According to ML-r2SCAN and HSE06, NbLa2Ra4SbO12 (C2/m) has a static dielectric constant of 35.6. At the ML-r2SCAN, with HSE06's ε∞ level, vanadium monoxide (Pmmn) shows a static dielectric constant of 10.1. According to ML-DFT-r2SCAN, Be3ZnRbF9 (P-6c2) has a static dielectric constant of 4.66. At the ML-r2SCANh level, Ca3Li4Ge2N6 (C2/m) shows a static dielectric constant of 19.5. At the ML-DFT-HSE06 level, Tl7Ta8Li16KS32 (P1) shows a static dielectric constant of 10.9. According to ML-r2SCAN+U and HSE06, FeGaO3 (P63/mmc) has a static dielectric constant of 15.3. At the ML-r2SCANh level, TiFeCdLaO6 (Pc) shows a static dielectric constant of 47.3. According to ML-DFT-r2SCAN, In7BN8 (Cm) has a static dielectric constant of 15.6.